| Crystal | Space group | System | Functional | Result |
|---|---|---|---|---|
| Co2CdO4 | C2/m | at 300 K | ML-r²SCAN | lattice thermal conductivity without isotope scattering 20.4 W m-1 K-1 |
| RbSrYWO6 | P42/mmc | - | ML-r²SCAN | isotopically pure average lattice thermal conductivity at 300 K (r2SCAN, BTE) 3.3 W m-1 K-1 |
| RbMg2AlSnF10 | P-31m, no. 162 | at 300 K | ML-r²SCAN+U | lattice thermal conductivity without isotope scattering 1.30 W m-1 K-1 |
| SbAs | P213, no. 198 | - | ML-r²SCAN | isotopically pure average lattice thermal conductivity at 300 K (r2SCAN, BTE) 3.7 W m-1 K-1 |